Machine-learning estimates, not calculations

estimated r²SCAN+rVV10 run on VNi3(001) [I4/mmm] on top of ScGe2(010) [Cmcm] finished: ideal work of separation (W_sep) = 4.08 J/m2
estimated r²SCAN+rVV10 run on Pm-3m PrB6(111) on Pmmn Cu3Ge(100) finished: ideal work of separation (W_sep) = 1.78 J/m2
estimated r²SCAN+rVV10 run on PdSb2(110) [Pa-3] on top of TlCl(110) [Pm-3m] (remark: this method failed a lab check: work of separation) finished: ideal work of separation (W_sep) = 0.61 J/m2
estimated r²SCAN+rVV10 run on Fm-3m Au(100) on Fm-3m CaO(100) (remark: this method failed a lab check: work of separation) finished: ideal work of separation (W_sep) = 0.9 J/m2
estimated r²SCAN+rVV10 run on Pa-3 FeS2(100) on Pbcn Rh2O3(001) finished: ideal work of separation (W_sep) = 1.69 J/m2
estimated r²SCAN+rVV10 run on NdPt2(100) [Fd-3m] on top of ErMg(100) [Pm-3m] finished: ideal work of separation (W_sep) = 3.67 J/m2
estimated r²SCAN+rVV10 run on WC(10-10) [P-6m2] on top of TiPtGe(110) [F-43m] (remark: this method failed a lab check: work of separation) finished: ideal work of separation (W_sep) = 3.77 J/m2
estimated r²SCAN+rVV10 run on YSe(100) [Fm-3m] on top of CuAlSe2(110) [I-42d] (remark: this method failed a lab check: work of separation) finished: ideal work of separation (W_sep) = 0.84 J/m2
estimated r²SCAN+rVV10 run on Ir(111) [Fm-3m] on top of SrHg(111) [Pm-3m] finished: ideal work of separation (W_sep) = 2.71 J/m2
estimated r²SCAN+rVV10 run on Rh2P(110) [Fm-3m] on top of ZrRh3(111) [Pm-3m] finished: ideal work of separation (W_sep) = 3.78 J/m2
estimated r²SCAN+rVV10 run on Pmn21 Cu3PSe4(010) on R-3m YOF(0001) finished: ideal work of separation (W_sep) = 0.34 J/m2
estimated r²SCAN+rVV10 run on Ir(111) [Fm-3m] on top of FeAl6(001) [Cmcm] finished: ideal work of separation (W_sep) = 5.22 J/m2
estimated r²SCAN+rVV10 run on ZrTe(10-11) [P-6m2] on top of TiB(001) [Pnma] finished: ideal work of separation (W_sep) = 2.91 J/m2
estimated r²SCAN+rVV10 run on Fm-3m Cu(111) on P-31m Li2ZrF6(10-11) (remark: this method failed a lab check: work of separation) finished: ideal work of separation (W_sep) = 0.23 J/m2
estimated r²SCAN+rVV10 run on TaB2(0001) [P6/mmm] on top of Ac(100) [Fm-3m] finished: ideal work of separation (W_sep) = 3.14 J/m2
estimated r²SCAN+rVV10 run on TlErS2(0001) [R-3m] on top of ZnF2(110) [P42/mnm] finished: ideal work of separation (W_sep) = 0.25 J/m2
estimated r²SCAN+rVV10 run on baddeleyite-type ZrO2(−111) with a Li(110) overlayer (remark: this method failed a lab check: a work of adhesion's change between two substrates) finished: separation work = 1.26 J/m2
estimated r²SCAN+rVV10 run on SrPd2(111) [Fd-3m] on top of Ta5Si3(101) [I4/mcm] finished: ideal work of separation (W_sep) = 2.8 J/m2
estimated r²SCAN+rVV10 run on NiSi2(110) with a Pd(001) overlayer (remark: this method has passed no lab check, and failed one on pairs that react) finished: separation work = 4.12 J/m2
estimated r²SCAN+rVV10 run on MnSb(10-10) [P63/mmc] on top of NbSe3(001) [P21/m] finished: ideal work of separation (W_sep) = 0.79 J/m2
estimated r²SCAN+rVV10 run on P213 PtAl(100) on P4/mmm K2PdCl4(001) (remark: this method failed a lab check: work of separation) finished: ideal work of separation (W_sep) = 0.91 J/m2
estimated r²SCAN+rVV10 run on Fd-3m Ti2C(100) on Fm-3m Pt(110) finished: ideal work of separation (W_sep) = 4.69 J/m2
estimated r²SCAN+rVV10 run on CuAu3(100) [Pm-3m] on top of KGa3(112) [I-4m2] (remark: this method failed a lab check: work of separation) finished: ideal work of separation (W_sep) = 2.09 J/m2
estimated r²SCAN+rVV10 run on Pnma TiB(001) on P-31c Ti3O(0001) finished: ideal work of separation (W_sep) = 4.81 J/m2
estimated r²SCAN+rVV10 run on NaTaO3(010) with a Ba(110) overlayer (remark: this method failed a lab check: a work of adhesion's change between two substrates) finished: separation work = 0.99 J/m2
estimated r²SCAN+rVV10 run on I4/mcm Mo5Si3(101) on P4/mmm FePt(101) finished: ideal work of separation (W_sep) = 4.19 J/m2
estimated r²SCAN+rVV10 run on MoO2(10-1) [P21/c] on top of W5Si3(101) [I4/mcm] finished: ideal work of separation (W_sep) = 2.69 J/m2
estimated r²SCAN+rVV10 run on LaCu2(10-11) [P6/mmm] on top of InOF(100) [Fddd] (remark: this method failed a lab check: work of separation) finished: ideal work of separation (W_sep) = 2.91 J/m2
estimated r²SCAN+rVV10 run on Al2SiO5(101) with a Cr(110) overlayer (remark: this method failed a lab check: a work of adhesion's change between two substrates) finished: separation work = 1.63 J/m2
estimated r²SCAN+rVV10 run on TaTe2(20-1) [C2/m] on top of SrZn2P2(0001) [P-3m1] (remark: this method failed a lab check: work of separation) finished: ideal work of separation (W_sep) = 0.45 J/m2
estimated r²SCAN+rVV10 run on Nb3Te(110) [Pm-3n] on top of Sb2Te3(0001) [R-3m] (remark: this method failed a lab check: work of separation) finished: ideal work of separation (W_sep) = 2.48 J/m2
estimated r²SCAN+rVV10 run on SrSn(001) [Cmcm] on top of YPt3(111) [Pm-3m] finished: ideal work of separation (W_sep) = 2 J/m2